Crystal & Space group & Method & Volume-specific absorption cross-section σ$_{abs}$/V of a small sphere in H₂O (700–1350 nm) [μm²/μm³] \\
\hline
BaY$_{3}$Mg$_{4}$ & Pmmm & ML-r²SCAN & 7.41 \\